# Properties predicted by machine learning for materials that may not exist

We ran ML-r²SCAN on a WB contact on CdTe (001) and found that its interfacial energy σ is 1.9 J/m2. We ran ML-r²SCAN on a Nb3Ga contact on InGaP2 (110) and found that its interfacial energy σ is 0.2 J/m2. We ran ML-r²SCAN on an AuIn2 contact on ZnS (001) and found that its interfacial energy σ is 0.7 J/m2. We ran ML-r²SCAN on a HfSi2 contact on 3C-SiC (001) and found that its interfacial energy σ is 2.1 J/m2. When a Nb3Au2 contact on AlAs (110) is calculated with ML-r²SCAN, the interfacial energy σ is 0.9 J/m2. When an Yb contact on GaN (000-1) is calculated with ML-r²SCAN, the interfacial energy σ is 0.0 J/m2. We ran ML-r²SCAN on a Ni3Sb contact on ZnO (000-1) and found that its interfacial energy σ is 1.1 J/m2. We ran ML-r²SCAN on a HfNi2Si2 contact on AlAs (110) and found that its interfacial energy σ is 1.3 J/m2. When a ScRh contact on O-terminated diamond (111) is calculated with ML-r²SCAN, the interfacial energy σ is -6.1 J/m2. When a PdAs2 contact on α-Ga2O3 (0001) is calculated with ML-r²SCAN, the interfacial energy σ is 1.7 J/m2. We ran ML-r²SCAN on a TiIr contact on SiGe (001) and found that its interfacial energy σ is 0.6 J/m2. We ran ML-r²SCAN on a Ru contact on GaN (000-1) and found that its interfacial energy σ is 2.3 J/m2. We ran ML-r²SCAN on a Pd5B2 contact on InAs (001) and found that its interfacial energy σ is 0.6 J/m2. We ran ML-r²SCAN on a TiSi2 contact on SiGe (001) and found that its interfacial energy σ is 1.5 J/m2. When a CaSi contact on AlGaSb2 (110) is calculated with ML-r²SCAN, the interfacial energy σ is -0.2 J/m2. We ran ML-r²SCAN on a Lu contact on O-terminated diamond (111) and found that its interfacial energy σ is -7.1 J/m2. When TiZn3 on ZnO(10-10) is calculated with ML-r²SCAN, the interfacial energy σ is -0.3 J/m2. We ran ML-r²SCAN on a CrSi contact on Si (001), with interfacial Zr and found that its interfacial energy σ is 1.1 J/m2. When a LaSi contact on AlN (000-1) is calculated with ML-r²SCAN, the interfacial energy σ is 1.6 J/m2. We ran ML-r²SCAN on a Ga contact on O-terminated diamond (110) and found that its interfacial energy σ is -0.9 J/m2. When a Sm contact on InP (110) is calculated with ML-r²SCAN, the interfacial energy σ is -3.6 J/m2. We ran ML-r²SCAN on a ZrTe3 contact on 3C-SiC (110) and found that its interfacial energy σ is 2.0 J/m2. When a TiAl contact on AlN (0001) is calculated with ML-r²SCAN, the interfacial energy σ is 1.7 J/m2. When a HfSn contact on 3C-SiC (110) is calculated with ML-r²SCAN, the interfacial energy σ is 1.6 J/m2.